# Surrogate-model predictions for real and hypothetical materials (not first-principles results)

[ML-hybrid DFT (HSE06)] cubic aluminium nitride (F-43m, No. 216), sulfur substituting for nitrogen (remark: further charges may be stable): (0/+) donor level above the valence band = 4.50 eV
[ML-DFT (r2SCAN)] ScY3Ge4B4O20 (P-1, No. 2): CBM effective mass = 0.65 m_0
[ML-r2SCAN+rVV10, quasi-harmonic to first order] MgSrTe2 (magnesium strontium telluride) (P-4m2, No. 115): mean linear thermal expansion coefficient at 300 K from r2SCAN = 8.3 ppm/°C
[ML-r2SCAN+rVV10 with HSE06 band edges] SrSb2O6 (10-12) (P-31m)/Rb2Se3 (010) (Cmc21): valence band lineup (SrSb2O6 measured from Rb2Se3) = -2.83 eV
[ML-DFT (r2SCAN)] amorphous SiO2/HfO2 with an oxide layer of 75% Tb and 25% Ba (remark: a learned potential made the glass; this method failed a lab check; the HfO2 is largely crystalline): change in threshold voltage = -0.723 V
[ML-DFT (r2SCAN)] PrAlSn (P-62m): electrical resistivity at 300 K = 44.1 μΩ-cm
[ML-hybrid DFT (HSE06)] Ga2Zn3CdAg2S8 (P1, No. 1), nitrogen substituting for sulfur (remark: further charges may be stable): (-/0) acceptor level above the valence band = 0.47 eV
[ML-DFT (r2SCAN)] La-Ir compound La3Ir (I4/mmm, No. 139): estimated band gap = 0.00 eV